Estimates, from a fitted model

For each compound: ML-estimated polycrystalline bulk modulus [GPa]; ML-estimated formation enthalpy [eV/at.]
Tm3NSi 110 -1.19
Ge5O4Te (R3m) 37 -1.02
Ni2B3 240 -0.21
Er1.05Mn0.95O3 170 -3.08
BiTeF (P6_3mc) 36 -1.13
AuSi 110 -0.05
GdO2 (P6/mmm) 160 -3.23
Sr2ZnPd2Se2O2 76 -1.60
EuMn2RhSi3 110 -0.64
Yb3Ge3P2Ru5 150 -0.79
SbSi15 80 0.00
Ba4Er2Mn6ZnO14 110 -2.71
Tm2Ru2O7 200 -2.52
Tl2Ba2(SO4)3 42 -2.05
BaTi(SnO3)3 130 -2.45
NaSr4(BP2)3 44 -0.86